At the ML-r²SCAN+rVV10 level, K3V2 in Cmc21 shows an absorption of a small sphere in water (400 to 700 nm) of 33.3 μm²/μm³.

According to ML-r2SCAN, Ta2NbNi15Pd6 in R-3m has an absorption of a small sphere in water (400 to 700 nm) of 11.5 μm²/μm³.

According to ML-r2SCAN, orthorhombic manganese aluminum gallium silicide Mn10Al3GaSi2 in Immm has an absorption of a small sphere in water (400 to 700 nm) of 15.2 μm²/μm³.

At the ML-r2SCAN level, Co4C in Im-3m shows an absorption of a small sphere in water (400 to 700 nm) of 14.9 μm²/μm³.

According to ML-r2SCAN, cubic Mn-Ag-Au-Zn compound MnAgAuZn in F-43m has an absorption of a small sphere in water (400 to 700 nm) of 31.2 μm²/μm³.

According to ML-r2SCAN, TiMoPt6 in P4/mmm has an absorption of a small sphere in water (400 to 700 nm) of 7.36 μm²/μm³.

According to ML-r2SCAN, cubic Nd-Ga-Cu compound NdGaCu4 in F-43m has an absorption of a small sphere in water (400 to 700 nm) of 13.8 μm²/μm³.

At the ML-r2SCAN level, tetragonal scandium nickel iridium silicide Sc2Ni3IrSi4 in P-4m2 shows an absorption of a small sphere in water (400 to 700 nm) of 14.9 μm²/μm³.

According to ML-r2SCAN, tetragonal Nb-Pd-Zn compound NbPd2Zn in I4/mmm has an absorption of a small sphere in water (400 to 700 nm) of 12.0 μm²/μm³.

At the ML-r2SCAN level, trigonal Sr-Ag-Au compound SrAg6Au4 in P-31c shows an absorption of a small sphere in water (400 to 700 nm) of 35.1 μm²/μm³.

At the ML-r2SCAN level, cubic cerium aluminum boride Ce20AlB14 in Fm-3m shows an absorption of a small sphere in water (400 to 700 nm) of 15.1 μm²/μm³.

At the ML-r2SCAN level, cubic Sc-Fe-Ru compound Sc6FeRu in P-43n shows an absorption of a small sphere in water (400 to 700 nm) of 14.7 μm²/μm³.

According to ML-r2SCAN, tetragonal Sc-Zn-Co-Ru compound Sc8Zn6CoRu in P4mm has an absorption of a small sphere in water (400 to 700 nm) of 15.2 μm²/μm³.

According to ML-r2SCAN, tetragonal nickel ruthenium boride NiRu2B2 in P4/mbm has an absorption of a small sphere in water (400 to 700 nm) of 12.2 μm²/μm³.

At the ML-r2SCAN level, Ba4MgZn3 in P4/mmm shows an absorption of a small sphere in water (400 to 700 nm) of 34.0 μm²/μm³.

At the ML-r2SCAN level, AlZrMo in I4mm shows an absorption of a small sphere in water (400 to 700 nm) of 9.6 μm²/μm³.

According to ML-r2SCAN, hexagonal Ca-Ga-Pd-Au compound Ca6Ga7Pd8Au14 in P-62m has an absorption of a small sphere in water (400 to 700 nm) of 23.3 μm²/μm³.

At the ML-r2SCAN level, trigonal Li7Hf28Nb4Mo3W25 in P3 shows an absorption of a small sphere in water (400 to 700 nm) of 13.3 μm²/μm³.

At the ML-r2SCAN level, monoclinic Zr-Ir-Sn compound Zr2IrSn2 in C2/m shows an absorption of a small sphere in water (400 to 700 nm) of 12.5 μm²/μm³.

At the ML-r2SCAN level, orthorhombic Al-Fe-Cu-Au compound Al2Fe5Cu2Au4 in Cmmm shows an absorption of a small sphere in water (400 to 700 nm) of 18.5 μm²/μm³.

At the ML-r2SCAN level, hexagonal Au-Al compound Au2Al13 in P-6m2 shows an absorption of a small sphere in water (400 to 700 nm) of 4.15 μm²/μm³.

According to ML-r2SCAN, orthorhombic La10GaCuIr5Au2 in Cmmm has an absorption of a small sphere in water (400 to 700 nm) of 17.2 μm²/μm³.

According to ML-r2SCAN, monoclinic zirconium hafnium ruthenium nitride Zr6Hf3RuN2 in C2/m has an absorption of a small sphere in water (400 to 700 nm) of 14.7 μm²/μm³.

At the ML-r2SCAN level, hexagonal yttrium indium nitride Y4InN3 in P6_3/mmc shows an absorption of a small sphere in water (400 to 700 nm) of 22.8 μm²/μm³.